All values below are estimates from a machine-learned model of what the named method would give, not calculations or measurements. Some random noise has been added.

The estimated HSE06 association energy (energy released on pairing, with all species neutral) for one B atom in place of a host Zn atom paired with a vacancy on the S sublattice at nearest-neighbour distance in ZnS (F-43m) is about 1.0 eV.
Next is La(111)/W-ended WC(0001) (tungsten carbide structure) with 9.1 atoms/nm² of F between film and substrate (remark: not checked against measurements), where estimated r2SCAN puts the film-substrate work of separation (including relaxation, with the impurity remaining on the surface where it is more stable) at 1.9 J/m2.
Density functional theory with estimated HSE06 puts the binding energy (neutral pair relative to its separate neutral parts, positive if bound) for a single S atom replacing Ge adjacent to the Na_Ge substitutional defect in germanium at 3.1 eV.
For the first-neighbour pair formed by a single Cr atom replacing Sr and a single H interstitial in SrTiO3, the complex binding energy (sum of the two neutral formation energies minus that of the neutral pair) at the estimated HSE06 level of theory is about 1.2 eV.
Using estimated r2SCAN, we find that the relaxed interfacial work of separation for an overlayer of Ta(110) on rhombohedral trifluoride-type AlF3(11-20) with 1.2e15 F atoms per square centimetre at the buried interface (remark: not checked against measurements) is 0.44 J/m².
The estimated HSE06 binding energy (cost of moving the two defects far apart, all species neutral) for an extra B atom between lattice sites and N substituting for As side by side in BAs (F-43m) is about 4.0 eV.
System: SiGe, ordered as zinc blende (the real alloy is random) containing one B atom in an interstitial position and interstitial O as nearest neighbours; functional: estimated HSE06; pair binding energy (neutral charge states, negative if unbound): 1.7 eV.
The short answer is that the estimated r2SCAN segregation energy (negative when the best interface site is more stable than a site inside the semiconductor) for Hf at an interstitial site sitting between the LaGe film and the Si(001) surface (remark: an idealized interface) is -1.69 eV.
Our estimated r2SCAN+rVV10 estimate of the relaxed work of separation (cost per unit area of detaching the film, with the impurity on the more favourable face) for the Mg(0001)-on-Hf-ended orthorhombic perovskite-type SrHfO3(101) interface carrying N at 0.60 monolayer coverage (remark: this method failed a lab check: a work of adhesion's change between two substrates) is 2.02 J/m2.
Estimated HSE06 pairwise binding energy for a single Ta atom replacing Ge paired with a single Ru atom replacing Ge at nearest-neighbour distance in quartz-type GeO2 (remark: all defects neutral): about 3.5 eV.
The neutral binding energy (referenced to the two isolated neutral defects, positive if pairing is favoured) that estimated HSE06 assigns to the first-neighbour pair formed by the S_i defect and the Br-on-Ge substitution in germanium is about 2.3 eV.
The predicted dopant segregation energy (best interface site relative to the semiconductor interior, negative if the interface is preferred) for an interface between NbIr (relaxed from COD 2310164) and Si(110) containing one C atom in an interstitial position (remark: an idealized interface), using estimated r2SCAN, is -3.0 eV.
For the nearest-neighbour pair of vanadium substituting for Si and a single Pd interstitial in silicon, we find the estimated HSE06 binding energy (drop in energy from two distant neutral defects to one neutral pair) to be 1.5 eV.
Estimated interfacial segregation energy for the Zr_i defect in the interfacial region of amorphous Tb2O3/Si(001) (remark: an idealized interface; a learned potential made the glass) (estimated r2SCAN): about -2.6 eV.
Going by estimated HSE06, the cumulative binding energy for a dopant-vacancy complex of composition SnSe3V in silicon (remark: all defects neutral) should be 8.5 eV.
